At the ML-DFT (r2SCAN) level, Li₃Ag₂Ge₃ [Pn3̄m] shows a reflectance (633 nm) of 76 %.
According to ML-DFT (r2SCAN), Fe₃PdO [Pm3̄m] has a reflectance (633 nm) of 52 %.
According to ML-DFT (r2SCAN), Ag2Cu4In [R-3m] has a reflectance (633 nm) of 84 %.
At the ML-DFT (r2SCAN) level, ordered LaHf₀.₅Zr₁.₅ [Fmmm] shows a reflectance (633 nm) of 65 %.
According to ML-DFT (r2SCAN), Sr9Y2ZnGa18 [Cm] has a reflectance (633 nm) of 55 %.
According to ML-DFT (r2SCAN), Rh₅Mg [C2/m] has a reflectance (633 nm) of 78 %.
According to ML-DFT (r2SCAN), Mo₂In₄Zn₃ [P3̄m1] has a reflectance (633 nm) of 47 %.
According to ML-DFT (r2SCAN), Ta₃Al₂V₃Mo₃W₃ [Pmmn] has a reflectance (633 nm) of 58 %.
At the ML-DFT (r2SCAN) level, Zr₂Pd₃Mg [P6₃/mmc] shows a reflectance (633 nm) of 60 %.
At the ML-r²SCAN+rVV10 level, Sr4Ag3Bi8 [P-4m2] shows a reflectance (633 nm) of 68 %.
According to ML-DFT (r2SCAN), Ca₂AgAuAs₂ [Pmmn] has a reflectance (633 nm) of 43 %.
At the ML-DFT (r2SCAN) level, V12AuAl3 [Pmmm] shows a reflectance (633 nm) of 61 %.
According to ML-DFT (r2SCAN), Ba₂CaZn [P4mm] has a reflectance (633 nm) of 63 %.
According to ML-DFT (r2SCAN), Ac₂Ni₃Ge₅ [Ibam] has a reflectance (633 nm) of 50 %.
According to ML-DFT (r2SCAN), Sc₂IrPtGa₄ [Amm2] has a reflectance (633 nm) of 53 %.
At the ML-DFT (r2SCAN) level, Ta₃Ru₄Zn [Pmmm] shows a reflectance (633 nm) of 53 %.
At the ML-DFT (r2SCAN) level, ScTaB₄ [P6/mmm] shows a reflectance (633 nm) of 55 %.
According to ML-DFT (r2SCAN), Sr₃Al₈Si₃NiBi [P3̄m1] has a reflectance (633 nm) of 47 %.
According to ML-DFT (r2SCAN), Mo₄ZnGaC₂ [P6̄m2] has a reflectance (633 nm) of 52 %.
At the ML-DFT (r2SCAN) level, Ba₂RhSn₂ [Ibam] shows a reflectance (633 nm) of 44 %.
According to ML-DFT (r2SCAN), Ti2ZnSn10Ir5 [C2/c] has a reflectance (633 nm) of 51 %.
At the ML-DFT (r2SCAN) level, Ni₂TePd₁₅Rh₃ [Pmmm] shows a reflectance (633 nm) of 71 %.
At the ML-DFT (r2SCAN) level, BaGa₂Ni₂SnIr₂ [R3̄m] shows a reflectance (633 nm) of 57 %.
At the ML-DFT (r2SCAN) level, La₂Au₅Al₃ [Ibam] shows a reflectance (633 nm) of 62 %.
According to ML-DFT (r2SCAN), La₃ScRh₈ [R3m] has a reflectance (633 nm) of 66 %.
At the ML-DFT (r2SCAN) level, Ho₃Ti₂Al₁₈ [Fd3̄m] shows a reflectance (633 nm) of 62 %.
According to ML-DFT (r2SCAN), Ca5As4Pd10Au2Se [Imm2] has a reflectance (633 nm) of 48 %.
According to ML-DFT (r2SCAN), YIrPd₂Ga₄ [P2₁/m] has a reflectance (633 nm) of 55 %.
At the ML-DFT (r2SCAN) level, Li₂YGa₄FeSn₄ [Cm] shows a reflectance (633 nm) of 62 %.
According to ML-DFT (r2SCAN), Zr6C4As [Cmcm] has a reflectance (633 nm) of 44 %.
At the ML-DFT (r2SCAN) level, RhPdGa [P4/nmm] shows a reflectance (633 nm) of 58 %.
According to ML-DFT (r2SCAN), Ru₈Ag₂Te [C2/m] has a reflectance (633 nm) of 68 %.